## Pnma NiSi(001) on I4/mcm TlInTe2(211)
ML-r2SCAN+rVV10 with HSE06 band edges results
remark: this method failed a lab check
electron barrier: 0.19 eV

## Fd-3m LiZn(111) on I4/mcm KInTe2(100)
ML-r2SCAN+rVV10 with HSE06 band edges results
remark: this method failed a lab check
electron barrier: -0.05 eV

## orthorhombic Cu₂SnTe₃(010) on a tetragonal KInTe₂(100) substrate
ML-r2SCAN+rVV10 with HSE06 band edges results
remark: this method failed a lab check
electron barrier: 0.28 eV

## hexagonal Zr(0001) on a rhombohedral CdCl₂(0001) substrate
ML-r2SCAN+rVV10 with HSE06 band edges results
remark: this method failed a lab check
electron barrier: 0.62 eV